## Ga2Sn2O5 (P21), oxygen vacancy
ML-DD-RSH-CAM results
remark: further charges may be stable
(+/0) level relative to the valence band maximum: 1.3 eV

## InYAs2 (R-3m), As vacancy
ML-r2SCAN with HSE06 band edges results
remark: further charges may be stable
(+/0) level relative to the valence band maximum: 0.4 eV